# ML estimates (not simulated directly)

| crystal | symmetry | system | theory | remark | result |
|---|---|---|---|---|---|
| Hf4CuSi4 on SiGe(001) | - | - | ML-r2SCAN with HSE06 band edges | this method failed a lab check | electron injection barrier 0.53 eV |
| rhombohedral Sr₃Nb₂O₈ | R-3m, rhombohedral | - | ML-r2SCAN+rVV10 | - | bulk modulus B_0 90 GPa |
| hexagonal Cs₂Ca₂₁B₇P₇O₂₂ | P6₃/mmc, hexagonal | - | ML-r2SCAN+rVV10 | - | bulk modulus B_0 73 GPa |
| trigonal Sr₂Ge₃H₈N₈ | P31m, trigonal | (20-21) slab | ML-DFT-r2SCAN | - | valence band maximum below the vacuum level 4.42 eV |